ML estimates (not first-principles results).

ML-DFT-r2SCAN gives SnMgNaKSe4 in P422 an electron effective mass of 0.42 m_e. ML-r²SCAN+rVV10 predicts that C5F4MgK2O5 in P21 has an electron effective mass of 5.6 m_e. ML-DFT-r2SCAN predicts that LaGd3O4F4 in Amm2 has an electron effective mass of 9.2 m_e. ML-r²SCAN+rVV10 predicts that Sm2Na3Cs3Br12 in R-3 has an electron effective mass of 5.4 m_e. ML-r²SCAN+U predicts that Sr3CrB3O9 in R-3 has an electron effective mass of 9.6 m_e. ML-r²SCAN+rVV10 predicts that InAsSe3 in Pnma has an electron effective mass of 0.32 m_e. ML-r²SCAN+rVV10 gives Al2Zn2PN5 in Pna21 an electron effective mass of 0.37 m_e. ML-DFT-r2SCAN gives WGaLiTeO8 in P2 an electron effective mass of 1.33 m_e. ML-r²SCAN+rVV10 predicts that Pd2SiF8 in Cmc21 has an electron effective mass of 7.7 m_e. ML-r²SCAN+rVV10 gives BiMgZnAlTe2 in P3m1 an electron effective mass of 0.103 m_e. ML-DFT-HSE06 gives Ca2FeBaPO3 in P4/nmm an electron effective mass of 1.99 m_e. ML-DFT-r2SCAN gives Zr3Sm2BaO10 in C2/m an electron effective mass of 0.84 m_e. ML-r²SCAN+rVV10 gives C28H32Cl2SiN8O2 in P-1 an electron effective mass of 8.9 m_e. ML-DFT-r2SCAN predicts that Bi3LuO6 in P2/c has an electron effective mass of 0.76 m_e. ML-r²SCAN+rVV10 predicts that AlMgRbP2 in P21/c has an electron effective mass of 0.47 m_e. ML-r²SCAN+rVV10 gives CaAgCsCl4 in P21/m an electron effective mass of 0.50 m_e. ML-DFT-r2SCAN predicts that K2BeGeSe4 in R-3 has an electron effective mass of 1.02 m_e. ML-r²SCAN+rVV10 gives Ge6AtH12Br2N9 in P21/c an electron effective mass of 0.66 m_e. ML-r²SCAN+rVV10 predicts that AlNaTeS in C2/m has an electron effective mass of 0.40 m_e. ML-r²SCAN+rVV10 gives K2Cs2Ge2Te3S in P-1 an electron effective mass of 0.97 m_e. ML-DFT-r2SCAN gives La8Si5ON14 in P-1 an electron effective mass of 2.75 m_e. ML-DFT-r2SCAN predicts that Sr3Ba3Te2O12 in Pmmn has an electron effective mass of 0.53 m_e. ML-r²SCAN+rVV10 predicts that GaBa2CsSb2H2 in Pm has an electron effective mass of 0.36 m_e. ML-r²SCAN+rVV10 gives Cs3TeF in Pm-3m an electron effective mass of 0.34 m_e.